compound  symmetry  system  theory  remark  (1+/0) CTL above the VBM [eV]
triclinic CaBiBS4  P1  Ca monovacancy  ML-HSE06  further charges may be stable  0.51
monoclinic Li3GaO3  P21/c  O monovacancy  ML-r2SCAN with HSE06 band edges  further charges may be stable  2.61
monoclinic silicon diselenide (SiSe2)  P21/c  F-on-Se substitution  ML-DD-RSH-CAM  further charges may be stable  1.81
tetragonal Ba2ZnN2  I4/mmm  Mn interstitial defect  ML-DD-RSH-CAM  further charges may be stable  1.41
orthorhombic Sr2GeSiAs4  P21212  Se-on-As substitution  ML-HSE06  further charges may be stable  0.94
Sr6SnO8  Fm-3m  O vacancy  ML-HSE06  further charges may be stable  2.89
orthorhombic Sr3AlF9  Pnma  F self-interstitial  ML-HSE06  further charges may be stable  0.59
triclinic Cu2ZnSnSeS3  P1  Sb-on-Sn substitution  ML-r2SCAN with HSE06 band edges  further charges may be stable  0.61
monoclinic PuCuO2  P21/m  Ni-on-Cu substitution  ML-r2SCAN+rVV10 with HSE06 band edges  further charges may be stable  0.72
Ca2ZrTiSi2O10  P-1  La on Ca's site  ML-HSE06  further charges may be stable  3.96
monoclinic Lu7Bi8AlO32  C2  O self-interstitial  ML-r2SCAN with HSE06 band edges  further charges may be stable  1.26
GaF3  P4/nmm  interstitial F  ML-r2SCAN with HSE06 band edges  further charges may be stable  1.39
Ca4GeN4  P42/nmc  N on Ge's site  ML-r2SCAN with HSE06 band edges  further charges may be stable  1.72
cubic Al4Si3P10  F-43m  Se-on-P substitution  ML-r2SCAN with HSE06 band edges  further charges may be stable  1.08
orthorhombic In4As3P  Pmm2  O-on-As substitution  ML-HSE06  further charges may be stable  0.64
In7GeIrO8  F-43m  As on Ge's site  ML-DD-RSH-CAM  further charges may be stable  1.71